Surrogate-model predictions

[ML-HSE06] zinc blende InP, Sr(In)–Cl(i) center: Eb (neutral defects, > 0 is attractive) = 1.68 eV
[ML-estimated HSE06] 4H-SiC (space group P63mc, No. 186), migration of the W interstitial, q=+4: migration barrier = 2.55 eV